{"formula": "AuV₄N₂S", "sg": "P6̄m2", "xc": "ML-r²SCAN", "transverse elastic wave velocity vt [km/s]": 3.32}
{"formula": "SnMn₃Sr₄O₁₂", "sg": "R3̄m", "xc": "ML-r²SCAN+U", "transverse elastic wave velocity vt [km/s]": 3.78}
{"formula": "ZnPt₂Sr₆", "sg": "I4̄3m", "xc": "ML-r²SCAN", "transverse elastic wave velocity vt [km/s]": 1.51}
{"formula": "IrSr₅In₄", "sg": "I4/mmm", "xc": "ML-r²SCAN", "transverse elastic wave velocity vt [km/s]": 1.77}
{"formula": "Ru₂Al₆Er₂C₇", "sg": "C2/m", "xc": "ML-r²SCAN", "transverse elastic wave velocity vt [km/s]": 4.31}
{"formula": "Sr4Nb3O10", "sg": "I4/mmm", "xc": "ML-r²SCAN", "transverse elastic wave velocity vt [km/s]": 3.77}
{"formula": "InBiGeF", "sg": "P4/nmm", "xc": "ML-r²SCAN", "transverse elastic wave velocity vt [km/s]": 1.34}
{"formula": "PdP₂Al₂", "sg": "Cmc2₁", "xc": "ML-r²SCAN", "transverse elastic wave velocity vt [km/s]": 3.18}
{"formula": "ThNbPb", "sg": "P4122", "xc": "ML-r²SCAN", "transverse elastic wave velocity vt [km/s]": 1.81}
{"formula": "Co₂MgB₆", "sg": "Immm", "xc": "ML-r²SCAN", "transverse elastic wave velocity vt [km/s]": 5.28}
{"formula": "YSb₄Cu", "sg": "Cmmm", "xc": "ML-r²SCAN", "transverse elastic wave velocity vt [km/s]": 1.98}
{"formula": "Sn₂NiCoTeS", "sg": "P4mm", "xc": "ML-r²SCAN", "transverse elastic wave velocity vt [km/s]": 2.44}
{"formula": "Ga18Ge12Mo25", "sg": "P-62m", "xc": "ML-r²SCAN", "transverse elastic wave velocity vt [km/s]": 3.19}
{"formula": "CrGeOS", "sg": "R3m", "xc": "ML-r²SCAN", "transverse elastic wave velocity vt [km/s]": 2.03}
{"formula": "LaCu6Al6", "sg": "Immm", "xc": "ML-r²SCAN", "transverse elastic wave velocity vt [km/s]": 3.57}
{"formula": "TmNiBi", "sg": "F-43m", "xc": "ML-r²SCAN", "transverse elastic wave velocity vt [km/s]": 2.31}